Estimated by a model fitted to DFT

platinum silicide (011) [Pnma]/yttrium fluorosulfide (0001) [P6$_{3}$/mmc] interface | ML-predicted r2SCAN+rVV10 (remark: this method failed a lab check: work of separation) | work of separation W$_{sep}$ 0.8 J/m^2
AgMg(110) on N-ended Ta2N(−12−11) (ε-Fe2N structure) | ML-predicted r2SCAN+rVV10 (remark: this method has passed no lab check, and failed one on pairs that react) | work of separation W$_{sep}$ 2.01 J/m^2